# Predictions of a model fitted to DFT for materials that may not exist

| crystal | space group | theory | remark | result |
|---|---|---|---|---|
| tetragonal VPd9Bi2 | P4/mmm | ML-r²SCAN, quasi-harmonic to first order | - | mean linear thermal expansion at 300 K by r2SCAN 14.2 10⁻⁶/K |
| Nb3Be on a-HfO2, interfacial oxygen 7 nm⁻² | - | ML-r2SCAN meta-GGA | a learned potential made the glass | unrelaxed work of separation 2.98 J/m² |